{"formula": "cubic Au(100) with a cubic SrO(100) overlayer, lattice match 3", "xc": "ML-r²SCAN+rVV10", "remark": "this method failed a lab check", "ideal work of separation (W_sep) [J m-2]": 0.90}
{"formula": "Im-3m Na(110) on Fm-3m SrS(100)", "xc": "ML-r²SCAN+rVV10", "remark": "this method failed a lab check", "ideal work of separation (W_sep) [J m-2]": 0.35}
{"formula": "orthorhombic BaTiO₃(100) with a rhombohedral Ba₃As₂O₈(0001) overlayer", "xc": "ML-r²SCAN+rVV10", "remark": "this method failed a lab check", "ideal work of separation (W_sep) [J m-2]": 0.96}
{"formula": "P4/nmm LaCuOSe(102) on Im-3m W(100)", "xc": "ML-r²SCAN+rVV10", "remark": "this method failed a lab check", "ideal work of separation (W_sep) [J m-2]": 2.54}
{"formula": "F-43m InP(110) on Fm-3m TbTe(100), fit 2", "xc": "ML-r²SCAN+rVV10", "remark": "this method failed a lab check", "ideal work of separation (W_sep) [J m-2]": 1.03}
{"formula": "cubic KI(100) with a cubic Al(111) overlayer", "xc": "ML-r²SCAN+rVV10", "remark": "this method failed a lab check", "ideal work of separation (W_sep) [J m-2]": 0.27}
{"formula": "I41/amd ZrSiO4(100) on P-42m AgIn5Se8(001)", "xc": "ML-r²SCAN+rVV10", "remark": "this method failed a lab check", "ideal work of separation (W_sep) [J m-2]": 0.37}
{"formula": "Pm-3m ThTe(110) on Fm-3m MgO(100)", "xc": "ML-r²SCAN+rVV10", "remark": "this method failed a lab check", "ideal work of separation (W_sep) [J m-2]": 0.68}
{"formula": "tetragonal MgF₂(100) with a cubic NdPdBi(100) overlayer", "xc": "ML-r²SCAN+rVV10", "remark": "this method failed a lab check", "ideal work of separation (W_sep) [J m-2]": 0.56}
{"formula": "monoclinic NbSb₂(001) with a cubic ZnRh₂O₄(111) overlayer, lattice match 4", "xc": "ML-r²SCAN+rVV10", "remark": "this method failed a lab check", "ideal work of separation (W_sep) [J m-2]": 3.27}
{"formula": "rhombohedral Al₂O₃(11-23) with a hexagonal Al₅C₃N(0001) overlayer, lattice match 2", "xc": "ML-r²SCAN+rVV10", "remark": "this method failed a lab check", "ideal work of separation (W_sep) [J m-2]": 1.71}
{"formula": "P-3m1 Ni2In3(0001) on C2/m CuAl(001)", "xc": "ML-r²SCAN+rVV10", "remark": "this method failed a lab check", "ideal work of separation (W_sep) [J m-2]": 2.44}
{"formula": "hexagonal Re(0001) with a cubic TiW(100) [bcc (100)] overlayer", "xc": "ML-r²SCAN+rVV10", "remark": "this method failed a lab check", "ideal work of separation (W_sep) [J m-2]": 4.88}
{"formula": "orthorhombic ZnAs(001) with a cubic CaF₂(111) overlayer", "xc": "ML-r²SCAN+rVV10", "remark": "this method failed a lab check", "ideal work of separation (W_sep) [J m-2]": 0.32}
{"formula": "I41/amd Mg2NF(001) on I4/mmm ZrH2(112), fit 3", "xc": "ML-r²SCAN+rVV10", "remark": "this method failed a lab check", "ideal work of separation (W_sep) [J m-2]": 1.60}
{"formula": "hexagonal MgMoN₂(0001) with a hexagonal CaTa₄O₁₁(10-12) overlayer", "xc": "ML-r²SCAN+rVV10", "remark": "this method failed a lab check", "ideal work of separation (W_sep) [J m-2]": 2.61}